Machine-learning estimates (not simulated directly):

According to ML-r2SCAN+rVV10, LaFeTe₂O in Cmc2₁ has a hole mass of 0.78 m_e.
At the ML-DFT-r2SCAN level, LaTa2InO8 in C2/m shows a hole mass of 2.52 m_e.
According to ML-DFT-r2SCAN, MgSnO₂F₂ in Pmmm has a hole mass of 1.93 m_e.
According to ML-r2SCAN+U, ZnNiF₅ in P-1 has a hole mass of 2.75 m_e.
According to ML-r2SCAN+U, V₅Tc₃O₂₀ in P-1 has a hole mass of 4.6 m_e.
At the ML-DFT-r2SCAN level, AgBe₂GaS₄ in I-42m shows a hole mass of 0.98 m_e.
According to ML-DFT-r2SCAN, Cs₂BeO₂ in P2₁/c has a hole mass of 12.1 m_e.
According to ML-r2SCAN+rVV10, C₂H₁₂FAs₆O₃P in Cm has a hole mass of 2.43 m_e.